{"formula": "monoclinic lithium yttrium titanium sulfide Li2Y2TiS6", "sg": "C2/m, no. 12", "xc": "ML-r2SCAN shifted to the HSE06 gap", "birefringence at 589 nm": 0.48}
{"formula": "orthorhombic silver magnesium gallium selenide AgMgGaSe3", "sg": "C222_1, no. 20", "xc": "ML-r2SCAN+rVV10 shifted to the HSE06 gap", "birefringence at 589 nm": 0.057}
{"formula": "YGaF6", "sg": "C2", "xc": "ML-r2SCAN+U shifted to the HSE06 gap", "birefringence at 589 nm": 0.0099}
{"formula": "orthorhombic zinc oxide Zn4O9", "sg": "Cmmm, no. 65", "xc": "ML-r2SCAN+U shifted to the HSE06 gap", "birefringence at 589 nm": 0.147}
{"formula": "rhombohedral AgTaF6 (silver hexafluorotantalate)", "sg": "R-3, no. 148", "xc": "ML-r2SCAN shifted to the HSE06 gap", "birefringence at 589 nm": 0.0125}
{"formula": "orthorhombic KNaNb6O10F12", "sg": "Pmn2_1, no. 31", "xc": "ML-r2SCAN shifted to the HSE06 gap", "birefringence at 589 nm": 0.180}
{"formula": "LuAlWO6", "sg": "P-31c", "xc": "ML-r2SCAN shifted to the HSE06 gap", "birefringence at 589 nm": 0.068}
{"formula": "monoclinic Te3H22C20O7F6", "sg": "C2, no. 5", "xc": "ML-r2SCAN+rVV10 shifted to the HSE06 gap", "birefringence at 589 nm": 0.167}
{"formula": "rhombohedral strontium bismuth fluoride Sr4Bi3F17", "sg": "R-3, no. 148", "xc": "ML-r2SCAN+rVV10 shifted to the HSE06 gap", "birefringence at 589 nm": 0.0117}
{"formula": "tetragonal Fe4O4ICl3", "sg": "P4mm, no. 99", "xc": "ML-r2SCAN shifted to the HSE06 gap + SOC", "birefringence at 589 nm": 0.29}
{"formula": "PH19C19N5O7", "sg": "P-1", "xc": "ML-r2SCAN+rVV10 shifted to the HSE06 gap", "birefringence at 589 nm": 0.73}
{"formula": "tetragonal TbSc2O4Br", "sg": "P4/mmm, no. 123", "xc": "ML-r2SCAN shifted to the HSE06 gap", "birefringence at 589 nm": 0.045}
{"formula": "tetragonal sodium palladium fluoride Na2PdF6", "sg": "P4_2/mnm, no. 136", "xc": "ML-r2SCAN shifted to the HSE06 gap", "birefringence at 589 nm": 0.0241}
{"formula": "tetragonal mercury indium aluminum selenide HgInAlSe4", "sg": "I-4, no. 82", "xc": "ML-r2SCAN+rVV10 shifted to the HSE06 gap", "birefringence at 589 nm": 0.057}
{"formula": "triclinic BaMgBiSbO6", "sg": "P-1, no. 2", "xc": "ML-r2SCAN shifted to the HSE06 gap + SOC", "birefringence at 589 nm": 0.063}
{"formula": "orthorhombic scandium vanadium cobalt phosphide ScVCo2P2", "sg": "Pmn2_1, no. 31", "xc": "ML-r2SCAN shifted to the HSE06 gap", "birefringence at 589 nm": 0.46}
{"formula": "monoclinic calcium chromium oxide Ca2Cr2O7", "sg": "C2/m, no. 12", "xc": "ML-r2SCAN+U shifted to the HSE06 gap", "birefringence at 589 nm": 0.48}
{"formula": "scheelite-type rubidium periodate", "xc": "ML-r2SCAN shifted to the HSE06 gap", "birefringence at 589 nm": 0.0121}
{"formula": "trigonal magnesium scandium sodium bromide MgScNaBr6", "sg": "P312, no. 149", "xc": "ML-r2SCAN+rVV10 shifted to the HSE06 gap", "birefringence at 589 nm": 0.0242}
{"formula": "orthorhombic H2Zn", "sg": "Cmc2_1, no. 36", "xc": "ML-r2SCAN+rVV10 shifted to the HSE06 gap", "birefringence at 589 nm": 0.079}
{"formula": "tetragonal potassium zinc tin telluride K2ZnSnTe4", "sg": "I-42m, no. 121", "xc": "ML-r2SCAN+rVV10 shifted to the HSE06 gap", "birefringence at 589 nm": 0.59}
{"formula": "orthorhombic Rb2BeF4 (rubidium tetrafluoroberyllate)", "sg": "Pnma, no. 62", "xc": "ML-r2SCAN shifted to the HSE06 gap", "birefringence at 589 nm": 0.0024}
{"formula": "triclinic C4H14B5NO11", "sg": "P-1, no. 2", "xc": "ML-r2SCAN+rVV10 shifted to the HSE06 gap", "birefringence at 589 nm": 0.057}
{"formula": "monoclinic Cs2RbKV2O7", "sg": "C2/m, no. 12", "xc": "ML-r2SCAN shifted to the HSE06 gap", "birefringence at 589 nm": 0.103}